* La3Co2Si9Ni7Au3 (I4mm): ML-r²SCAN hyperbolic bandwidth 0.000 eV